Surrogate-model predictions

crystal; space group; case; theory; remark; result
zinc-blende InP; F-43m; As on In's site next to Zr on In's site; surrogate HSE; shallow levels aren't counted; double donor level (1+/2+) above Ev 0.49 eV
magnesium oxide; -; phosphorus diffusing interstitially, q=+5; ML-estimated r²SCAN; -; migration barrier 3.27 eV
bulk 2H-molybdenum disulfide; P6_3/mmc; yttrium diffusing interstitially, q=+3; ML-r²SCAN; -; migration barrier 1.45 eV
baddeleyite (zirconia); -; Ge_Zr-P_Zr complex; ML-estimated HSE; -; binding energy Eb ((Ge_Zr-P_Zr)^2+ from Ge_Zr^1+ + P_Zr^1+, > 0 is attractive) 0.68 eV
zinc selenide; -; In_Zn-Si_Zn complex; ML-predicted HSE; shallow levels aren't counted; transition level (1+/3+) below Ec 0.83 eV
β-gallium oxide; C2/m; yttrium diffusing interstitially, q=+3; surrogate HSE; -; migration barrier 1.11 eV
4H-SiC; P63mc; O on C's site next to Zn on Si's site; estimated HSE; -; binding energy Eb ((O_C-Zn_Si)^0 from O_C^2+ + Zn_Si^2-, > 0 is attractive) 3.33 eV
cubic yttrium oxide; Ia-3; F_O-Ta_Y complex; ML-HSE; shallow levels aren't counted; donor level (0/1+) above Ev 4.93 eV
LaAlO3; R-3c; Co migration by the interstitial mechanism, rhombohedral, charge +3; surrogate r²SCAN; -; migration barrier 2.58 eV
fluorite-type nickel disilicide; Fm-3m; V_Ni-mediated Sb_Ni diffusion; surrogate r²SCAN; -; migration barrier 2.95 eV
α-alumina; R-3c; K_Al-Cl_i complex; ML-estimated HSE; shallow levels aren't counted; donor level (0/1+) above Ev 1.28 eV
ferroelectric orthorhombic hafnium oxide; -; I_O-Ta_Hf complex; surrogate HSE; shallow levels aren't counted; donor level (0/1+) above Ev 4.66 eV